Values estimated by a neural network (not simulated directly).

Crystal, Symmetry, Method, Remark, Maximum zone-center phonon frequency (no LO-TO splitting) [cm^-1]
tetragonal Mg2CdSi2As2P4, I4_1/acd, ML-r2SCAN meta-GGA, without LO-TO splitting, 510
monoclinic Ti2Fe4Sn2O13, Cc, ML-r²SCAN+U, without LO-TO splitting, 738